Machine-learning estimates, not calculations

* Cu(100)/HfO₂(010) (Pbca): surrogate r²SCAN+rVV10 (remark: this method failed a lab check: work of separation) work of separation per unit area 1.5 J m-2
* Au(110)/Ag(110): surrogate r²SCAN+rVV10 work of separation per unit area 2.9 J m-2
* Al(100)/NdPt₂(110): surrogate r²SCAN+rVV10 work of separation per unit area 3.4 J m-2
* GaP(100)/MgAl₂O₄(100): surrogate r²SCAN+rVV10 work of separation per unit area 2.5 J m-2
* P6/mmm CoSn(20-21) on P63/mmc Ti2InN(0001): surrogate r²SCAN+rVV10 work of separation per unit area 4 J m-2
* AlSb(100)/Li₂Se(110): surrogate r²SCAN+rVV10 work of separation per unit area 0.6 J m-2
* P63mc GaN(0001)A on P63/mmc Zr2N2S(0001): surrogate r²SCAN+rVV10 work of separation per unit area 3 J m-2
* HfN(100)/orthorhombic BaTiO₃(010): surrogate r²SCAN+rVV10 (remark: this method failed a lab check: work of separation) work of separation per unit area 1.9 J m-2
* Sc₃InN(111)/ZrRh₃(111): surrogate r²SCAN+rVV10 work of separation per unit area 4.2 J m-2
* Ir₄Si₅(001)/RbHoS₂(0001): surrogate r²SCAN+rVV10 (remark: this method failed a lab check: work of separation) work of separation per unit area 0.3 J m-2
* HoRh(111)/FeAl₃Si₂(110): surrogate r²SCAN+rVV10 work of separation per unit area 3.7 J m-2
* Mo₃Si(111)/rhombohedral InSe(0001): surrogate r²SCAN+rVV10 (remark: this method failed a lab check: work of separation) work of separation per unit area 1.9 J m-2
* ThRh₃(100)/NiS(10-11): surrogate r²SCAN+rVV10 work of separation per unit area 3.6 J m-2
* RbHoS₂(10-14)/CaCl₂(110): surrogate r²SCAN+rVV10 work of separation per unit area 0.7 J m-2
* GaS(0001)/LiO(0001): surrogate r²SCAN+rVV10 work of separation per unit area 0.4 J m-2
* La(001) coating on Hf-terminated orthorhombic perovskite-structured SrHfO₃(010): surrogate r²SCAN+rVV10 (remark: this method failed a lab check: a work of adhesion's change between two substrates) interface separation energy 1.6 J m-2
* Co₂Si(100)/Cu₂CdSiTe₄(110): surrogate r²SCAN+rVV10 (remark: this method failed a lab check: work of separation) work of separation per unit area 2 J m-2
* SrPd₂(100)/PrOI(001): surrogate r²SCAN+rVV10 (remark: this method failed a lab check: work of separation) work of separation per unit area 0.6 J m-2
* Ru₇B₃(10-10)/Tb(10-10): surrogate r²SCAN+rVV10 work of separation per unit area 4.6 J m-2
* TbAs(100)/LiF(100): surrogate r²SCAN+rVV10 (remark: this method failed a lab check: work of separation) work of separation per unit area 0.5 J m-2
* R-3m RbSmSe2(0001) on R-3m MgAl2Se4(0001): surrogate r²SCAN+rVV10 work of separation per unit area 0.2 J m-2
* ErSb(100)/hexagonal MoTe₂(0001): surrogate r²SCAN+rVV10 (remark: this method failed a lab check: work of separation) work of separation per unit area 0.5 J m-2
* ZrH₂(101)/Pd(110): surrogate r²SCAN+rVV10 work of separation per unit area 3.6 J m-2
* K₂PdCl₄(001)/Ba₂ZnSb₂(010): surrogate r²SCAN+rVV10 work of separation per unit area 0.5 J m-2